phosphorene monolayer contacted by Cr (110); ML-r2SCAN+rVV10; unrelaxed W_sep 5.05 J m⁻²
WSe2 monolayer contacted by TiN (100); ML-r2SCAN+rVV10; unrelaxed W_sep 0.64 J m⁻²